A fitted model's guesses for possibly hypothetical materials (not simulated directly):

* Ba2Mg3F10 in C2/m, Rb on Ba's site: ML-r2SCAN with HSE06 band edges (remark: further charges may be stable) transition level above valence band (0/-1) 2.43 eV
* Be$_8$Al$_2$Te$_{11}$ in R-3, rhombohedral, Cu incorporated on the Be sublattice: ML-r2SCAN with HSE06 band edges (remark: further charges may be stable) transition level above valence band (+1/0) 0.08 eV
* yttrium phosphate (100) (zircon type)/chromium(110) interface: ML-r2SCAN+rVV10 with HSE06 band edges electron barrier 3.31 eV
* Li$_2$PtGeSe$_4$ (100) in Pc, monoclinic, from the bulk band edges: ML-HSE06 ionization potential 5.96 eV
* MgInGaTe$_4$ in I-4, tetragonal: ML-HSE06 estimated band gap 2.04 eV
* lanthanum monophosphide (100) in Fm-3m, cubic: ML-r2SCAN adsorption energy of NH3 by r2SCAN -0.49 eV
* bilayer FeSiS: ML-r2SCAN+rVV10 (remark: this method failed a lab check) work of separation 0.430 J/m²
* HfCoSi (101) in Pnma, orthorhombic: ML-r2SCAN work function 3.67 eV
* tantalum(111) contact to monolayer tin monosulfide: ML-r2SCAN+rVV10 with HSE06 band edges (remark: this method failed a lab check) electron barrier 0.95 eV
* Fe$_{14}$AlGe in Pm-3m, cubic, neutral Fe vacancy, Fe-rich: ML-r2SCAN formation energy 1.35 eV
* MgV$_2$CN$_2$ in P6$_3$/mmc, hexagonal: ML-r2SCAN estimated band gap 0.00 eV
* Cs$_7$Sr$_7$Ta$_7$GeTe$_{28}$Se$_2$ in P2$_1$, monoclinic: ML-r2SCAN+rVV10 estimated band gap 0.85 eV
* non-crystalline Si$_{0.55}$Al$_{0.26}$Y$_{0.19}$O$_{1.775}$: ML-HSE06 (remark: a learned potential made the glass) estimated gap with tail states 5.78 eV
* Ag$_2$PdP$_2$O$_7$ in C2/c, monoclinic: ML-r2SCANh electronic permittivity 3.35
* NaScGaZr2N5 in R3m: ML-r2SCAN electronic permittivity 7.31
* non-crystalline Si$_{0.44}$Al$_{0.39}$La$_{0.17}$O$_{1.72}$: ML-r2SCAN+rVV10 (remark: a learned potential made the glass) density 3.39 g/cm³
* TiSnN$_2$ in R-3m, rhombohedral: ML-HSE06 estimated band gap 0.00 eV
* tantalum pentoxide (100) (B-type pentoxide type)/palladium(001) interface: ML-r2SCAN+rVV10 with HSE06 band edges electron barrier 1.10 eV
* metallic silver in P6$_3$/mmc, hexagonal, dilute Ru impurity: ML-r2SCAN heat of solution from its element 1.97 eV
* CaZnO$_2$(001) [Pnma] contacted by tin(100) [I4$_1$/amd]: ML-r2SCAN+rVV10 with HSE06 band edges (remark: this method failed a lab check) electron barrier 0.71 eV
* germanium(IV) oxide in Pbcn, orthorhombic, Al incorporated on the Ge sublattice, in the growth that favours it most: ML-r2SCAN with HSE06 band edges (remark: further charges may be stable) formation energy with Fermi level in mid gap 0.80 eV
* Cs$_2$KNpF$_6$ in R-3m, rhombohedral: ML-r2SCAN electronic permittivity 2.37
* Hf2Zn2CoHO8 in P-1: ML-r2SCAN formation energy -2.36 eV/atom
* Sr20Ta8O39 in P1: ML-HSE06 estimated band gap 1.13 eV
* InAs$_{0.5}$P$_{0.5}$/In$_{0.25}$Al$_{0.75}$P$_{0.625}$Sb$_{0.375}$ heterojunction, strained to InP (001): ML-HSE06 + spin-orbit coupling (remark: this method failed a lab check) hole barrier from the first layer into the second -0.09 eV
* LaSc0.5In0.5O3/BaSnO3 on CaZr0.5Sn0.5O3(001): an ML model of a dielectric-dependent hybrid + spin-orbit coupling (remark: this method failed a lab check) electron barrier from the first layer into the second -3.66 eV
* Ni$_{11}$V$_2$O$_{16}$ in Cm, monoclinic: ML-r2SCAN+U shear modulus 80 GPa
* Al$_2$Zn$_3$ (112) in Pnma, orthorhombic: ML-r2SCAN adsorption energy of OOH by r2SCAN 2.68 eV
* In$_{0.5625}$Al$_{0.4375}$Sb/In$_{0.875}$Al$_{0.125}$Sb heterojunction, strained to InSb (110): ML-HSE06 + spin-orbit coupling (remark: this method failed a lab check) hole barrier from the first layer into the second -0.06 eV
* Ga$_7$AlO$_{12}$ in P3m1, trigonal: ML-r2SCAN formation energy -2.22 eV/atom
* MgAtCl in C2/m: ML-r2SCAN+rVV10 estimated band gap 3.38 eV
* K$_7$O$_2$(PO$_4$) in P2$_1$3, cubic: ML-PBEsol estimated band gap 1.47 eV